# Estimates from a network trained on simulations for possibly hypothetical materials (not calculations)

Q: What does ML-HSE06 with spin–orbit coupling give for the indium arsenide/Hg0.4375Mg0.5625Se0.8125Te0.1875 interface grown on InP(001) (remark: this method failed a lab check)?
A: The CBM of the second layer relative to the first layer is 0.3 eV.

Q: What does ML-HSE06 with spin–orbit coupling give for In0.6875Al0.0625Ga0.25As/InP on AlAs0.4375Sb0.5625(001) (remark: this method failed a lab check)?
A: The CBM of the second layer relative to the first layer is 0.4 eV.